ML estimates for materials that may not exist.

With ML-r2SCAN meta-GGA, we obtain for hafnium silicate covered by Al$_{3}$Ni (remark: a learned potential made the glass) a work of separation with slabs frozen at the interface geometry of 1.07 J/m^2.